Calculated results with some random noise added

crystal & symmetry & case & functional & remark & result \\
\hline
silicon & - & In on the Si sublattice and the Si_i defect on neighbouring sites & approximate HSE06 & - & binding energy for E_F pinned at the valence band's top 1.14 eV \\
monoclinic HfO2 & - & nearest-neighbour pair of a vacant Hf site and an interstitial Li atom & approximate HSE06 & the host may rearrange around v_Hf–Li_i(+2); a lower state of v_Hf–Li_i(+2) may be missing; v_Hf(+1) can rearrange into a lower defect; the host may rearrange around v_Hf(+1); a lower state of v_Hf(+1) may be missing & stabilization energy of the pair in v_Hf(+1) + Li_i(+1) → v_Hf–Li_i(+2) 1.71 eV \\
sapphire (Al2O3) & - & nearest-neighbor pair of gallium substituting for aluminum and carbon at an aluminum site & approximate HSE06 & - & binding energy (positive if they attract) (Fermi level at the valence band's top) -0.1 eV \\
quartz (SiO2) & P3221 & C atom occupying an O site paired with a Sn_Si substitution & approximate HSE06 & - & binding energy associated with C_O(0) + Sn_Si(0) → C_O–Sn_Si(0) 0.57 eV \\
3C-SiC & - & vacant C site as a nearest neighbour of one H atom in an interstitial position & approximate HSE06 & - & neutral complex dissociation energy 2.93 eV \\
wurtzite GaN & - & nearest-neighbour configuration of a vacancy left by a missing N atom and Sn on the Ga sublattice & approximate HSE06 & - & binding energy (attraction positive) for Sn_Ga(+1) + v_N(-1) → Sn_Ga–v_N(0) 1.67 eV \\